{"formula": "N5MoMn4", "sg": "P4/mmm, #123", "xc": "ML-DFT (r2SCAN)", "predicted VBM–CBM gap [eV]": 0.00}
{"formula": "TaVCuRu3", "sg": "Pmm2", "xc": "ML-DFT (r2SCAN)", "predicted VBM–CBM gap [eV]": 0.00}
{"formula": "HgNi2Ca", "sg": "Pm, #6", "xc": "ML-DFT (r2SCAN)", "predicted VBM–CBM gap [eV]": 0.00}
{"formula": "Pd3PtCu", "sg": "P21/m", "xc": "ML-DFT (r2SCAN)", "predicted VBM–CBM gap [eV]": 0.00}
{"formula": "Ni3Ga12Ti2Hf13", "sg": "P-6m2, #187", "xc": "ML-DFT (r2SCAN)", "predicted VBM–CBM gap [eV]": 0.00}
{"formula": "YScZn2Cu5SnP11", "sg": "P21", "xc": "ML-r2SCAN+rVV10", "predicted VBM–CBM gap [eV]": 0.33}
{"formula": "Ni6SnO12", "sg": "R-3, #148", "xc": "ML-DFT (r2SCAN)", "predicted VBM–CBM gap [eV]": 0.00}
{"formula": "WVSe", "sg": "P4/nmm, #129", "xc": "ML-DFT (r2SCAN)", "predicted VBM–CBM gap [eV]": 0.00}
{"formula": "Sn2Mg2AsP3", "sg": "C2, #5", "xc": "ML-DFT (r2SCAN)", "predicted VBM–CBM gap [eV]": 1.53}
{"formula": "CsAg3TeSe", "sg": "P-1", "xc": "ML-r2SCAN+rVV10", "predicted VBM–CBM gap [eV]": 0.60}
{"formula": "CrSi4O11", "sg": "P21", "xc": "ML-r2SCAN+U", "predicted VBM–CBM gap [eV]": 2.45}
{"formula": "Pd2Ta6K2Se6O", "sg": "Fddd, #70", "xc": "ML-DFT (r2SCAN)", "predicted VBM–CBM gap [eV]": 0.00}
{"formula": "HgBe3N", "sg": "Pm-3m, #221", "xc": "ML-DFT (r2SCAN)", "predicted VBM–CBM gap [eV]": 0.00}
{"formula": "Rh2PdCuZr6O7", "sg": "P-31m, #162", "xc": "ML-DFT (r2SCAN)", "predicted VBM–CBM gap [eV]": 0.00}
{"formula": "Ga18EuSn17Se18Te27", "sg": "P3m1, #156", "xc": "ML-vdW-DF-cx", "predicted VBM–CBM gap [eV]": 0.00}
{"formula": "C10H12N6O", "sg": "C2/c, #15", "xc": "ML-r2SCAN+rVV10", "predicted VBM–CBM gap [eV]": 3.32}